Learned estimates of DFT results:

Q: What does ML-r²SCAN with HSE06's shift give for non-crystalline sodium tantalum yttrium oxide (Na0.39Ta0.36Y0.25O1.47) (remark: a learned potential made the glass; this method failed a lab check)?
A: The estimated Tauc gap is 5.07 eV.

Q: What does ML-r²SCAN with HSE06's shift give for non-crystalline AlSiBON (25.3 at.% Al, 9.9 at.% Si, 4.3 at.% B, 53.3 at.% O and 7.3 at.% N) (remark: a learned potential made the glass; this method failed a lab check)?
A: The estimated Tauc gap is 5.71 eV.

Task: estimate the ML-r²SCAN with HSE06's shift result for amorphous Si78Y22 oxide (remark: a learned potential made the glass; this method failed a lab check).
Answer: estimated Tauc gap 6.62 eV

Q: What does ML-r²SCAN with HSE06's shift give for non-crystalline tantalum yttrium oxide (Ta0.88Y0.12O2.38) (remark: a learned potential made the glass; this method failed a lab check)?
A: The estimated Tauc gap is 4.70 eV.

Q: What does ML-r²SCAN with HSE06's shift give for amorphous Nb55Zr45 oxide (remark: a learned potential made the glass; this method failed a lab check)?
A: The estimated Tauc gap is 4.29 eV.

Q: What does ML-r²SCAN with HSE06's shift give for non-crystalline silicon aluminum potassium magnesium oxide (Si0.3Al0.28K0.28Mg0.14O1.3) (remark: a learned potential made the glass; this method failed a lab check)?
A: The estimated Tauc gap is 5.49 eV.

Task: estimate the ML-r²SCAN with HSE06's shift result for amorphous Sb16In8Te76 (remark: a learned potential made the glass; this method failed a lab check).
Answer: estimated Tauc gap 0.59 eV

Q: What does ML-r²SCAN with HSE06's shift give for amorphous La77Cr23 oxide (remark: a learned potential made the glass; this method failed a lab check)?
A: The estimated Tauc gap is 3.84 eV.

Q: What does ML-r²SCAN with HSE06's shift give for non-crystalline aluminum tantalum hafnium oxide (Al0.49Ta0.36Hf0.15O1.935) (remark: a learned potential made the glass; this method failed a lab check)?
A: The estimated Tauc gap is 4.95 eV.

Task: estimate the ML-r²SCAN with HSE06's shift result for non-crystalline HfNbON (31.3 at.% Hf, 5.1 at.% Nb, 40.1 at.% O and 23.5 at.% N) (remark: a learned potential made the glass; this method failed a lab check).
Answer: estimated Tauc gap 3.19 eV

Q: What does ML-r²SCAN with HSE06's shift give for non-crystalline Se-Hf (18 at.% Hf, balance Se) (remark: a learned potential made the glass; this method failed a lab check)?
A: The estimated Tauc gap is 1.59 eV.

Q: What does ML-r²SCAN with HSE06's shift give for amorphous Ta69Te31 oxide (remark: a learned potential made the glass; this method failed a lab check)?
A: The estimated Tauc gap is 4.18 eV.

Task: estimate the ML-r²SCAN with HSE06's shift result for non-crystalline Te-Zr-Se (19 at.% Zr and 15 at.% Se, balance Te) (remark: a learned potential made the glass; this method failed a lab check).
Answer: estimated Tauc gap 0.84 eV

Q: What does ML-r²SCAN with HSE06's shift give for non-crystalline BSiON (26.4 at.% B, 12.4 at.% Si, 54.4 at.% O and 6.7 at.% N) (remark: a learned potential made the glass; this method failed a lab check)?
A: The estimated Tauc gap is 6.05 eV.

Q: What does ML-r²SCAN with HSE06's shift give for non-crystalline silicon aluminum scandium oxide (Si0.4Al0.36Sc0.24O1.7) (remark: a learned potential made the glass; this method failed a lab check)?
A: The estimated Tauc gap is 6.08 eV.

Task: estimate the ML-r²SCAN with HSE06's shift result for non-crystalline tungsten magnesium oxide (W0.83Mg0.17O2.66) (remark: a learned potential made the glass; this method failed a lab check).
Answer: estimated Tauc gap 4.13 eV